All results below come from a machine-learned surrogate that estimates what the named method would give; none is a calculation or measurement. Some random noise has been added.

Modelling the Sc_i defect as a nearest neighbour of Cu on the Ge sublattice in SiGe, ordered as zinc blende (the real alloy is random) with ML-HSE06, one finds that the pair binding energy (energy of the isolated neutral defects minus that of the neutral pair) is about 2.6 eV.
For the nearest-neighbour configuration of N at an interstitial site and Hf substituting for Ge in germanium, the binding energy (neutral pair relative to its separate neutral parts, positive if bound) expected from ML-HSE06 is 2.4 eV.
In ML-r2SCAN, the relaxed work of separation (impurity left on the energetically preferred surface) associated with the Au(111)/Ni2Si(210) (Co2Si structure) junction incorporating 5.6 atoms/nm² of F (remark: not checked against measurements) is 0.7 J/m2.
Estimated interfacial segregation energy for interstitial Co at the junction of TaIr3 (relaxed from COD 1538001) and Si(110) (remark: an idealized interface) (ML-r2SCAN): about -1.64 eV.
The value we adopt for the ML-HSE06 pairing energy (isolated neutral defects minus neutral pair, positive if bound) of the first-neighbour pair formed by Mn substituting for Sn and an extra Li atom between lattice sites in rutile SnO2 is about 2.9 eV.
Method: ML-HSE06; property: defect-defect binding energy; structure: Mg on a host lattice site directly beside interstitial Ti in Si (remark: all defects neutral); value: about 2.6 eV.
What does ML-r2SCAN+rVV10 give for the interfacial work of separation of CuPd(110) on In2O3(110) (bixbyite structure) with N at a coverage of 0.25 ML trapped beneath the film (remark: this method failed a lab check: a work of adhesion's change between two substrates)? 1.2 J/m².
Method: ML-r2SCAN+rVV10; property: relaxed separation work; structure: Mg-ended KMgF3(001) (cubic perovskite structure) coated with RuAl(110), with 0.62 ML of Zr at the boundary (remark: this method failed a lab check: a work of adhesion's change between two substrates); value: about 0.90 J/m².
For Ag(001) in contact with SnO2(101) (rutile structure) across an interface containing 11.7 atoms of Ti per square nanometre (remark: this method failed a lab check: a work of adhesion's change between two substrates), the separation energy per unit area (after relaxation, impurity kept on the side that minimizes the energy) expected from ML-r2SCAN+rVV10 is 2.20 J/m².
The value we adopt for the ML-r2SCAN interfacial work of separation (both surfaces relaxed, impurity retained by the one that binds it more strongly) of the Pd(001)-on-W-ended W2B(001) (CuAl2 structure) interface carrying 4.9 atoms/nm² of Cr (remark: not checked against measurements) is 4.4 J/m2.
The value we adopt for the ML-HSE06 neutral-pair binding energy (positive when the pair is more stable than its separate neutral parts) of the first-neighbour pair formed by interstitial Pd and one S atom in an interstitial position in GaAs (F-43m) is 0.78 eV.
Applied to a vacancy left by a missing Si atom in the first coordination shell of a single Cd atom replacing Si in orthorhombic Si2N2O, ML-HSE06 gives the pair binding strength (energy by which the neutral pair lies below its separate neutral constituents) as 3.47 eV.
Within ML-r2SCAN+rVV10, the impurity-modified work of separation for Cu(111) on lithium metasilicate-type Li2SiO3(100) with C at a dose of 1.1e15 cm^-2 where the two meet (remark: this method failed a lab check: a work of adhesion's change between two substrates) comes to 0.3 J/m².
For one Nb atom in an interstitial position at the junction of MgIn and Si(001) (remark: an idealized interface), the dopant segregation energy (positive if the dopant prefers the semiconductor interior to every interface site) at the ML-r2SCAN level of theory is -1.7 eV.
Q: What is the ML-HSE06 neutral-state binding energy for the 1NN complex of Hf at an interstitial site with the Ti_i defect in AlAs? A: about 0.8 eV.
